These calculated values have been blurred a little, so none is exact

The Ca_Al-H_i complex in α-Al2O3 was studied in approximate HSE06, where its binding energy (positive if they attract) (Fermi level at the valence band's top) equals 0.21 eV.
Within approximate HSE06, a complex of boron on the silicon site and a missing silicon atom in 3C-SiC (remark: B_Si–v_Si(0) can rearrange into a lower defect; B_Si–v_Si can rearrange into a lower defect; v_Si can rearrange into a lower defect) is found to have a binding energy (positive if they attract) (between neutral defects) of 0.53 eV.
Within approximate HSE06, the first-neighbour pair formed by S occupying one O site and the Al_Ga substitutional defect in β-Ga2O3 (remark: Al_Ga–S_O(+6) can rearrange into a lower defect; Al_Ga–S_O(+6) may not be converged; the host may rearrange around Al_Ga–S_O(+6); S_O(+4) may not be converged; the host may rearrange around S_O(+4)) is found to have a binding energy (positive if they attract) (Al_Ga(0) + S_O(+4) + 2 h⁺ → Al_Ga–S_O(+6)) of 0.72 eV.
Within approximate HSE06, the S_O-Li_i pair in monoclinic HfO2 (P21/c) (remark: S_O–Li_i(+7) may not be converged; S_O–Li_i(+5) may not be converged; the host may rearrange around S_O–Li_i(+7); a level of S_O–Li_i may be missing) is found to have a +7/+5 thermodynamic level (from VBM) of 0.53 eV.